Surrogate-model predictions

monoclinic hafnium oxide, Ba$_\text{Hf}$-Co$_\text{i}$ associate by estimated HSE06 (remark: shallow levels aren't counted) -> ε(+3/+1) − E$_{v}$ 0.81 eV